Estimates from a network trained on simulations (not calculations).

silicon yttrium oxynitride glass (Y/(Si+Y) = 0.38, N/(N+O) = 0.39) | ML-r2SCAN+rVV10 (remark: a learned potential made the glass) | E: 124 GPa